# Machine-learning estimates for real and hypothetical materials

We ran ML-r2SCAN meta-GGA on Zr3Os2Cd2 in I4/mmm and found that its root-mean-square Fermi velocity is 4.88 ×10⁵ m/s.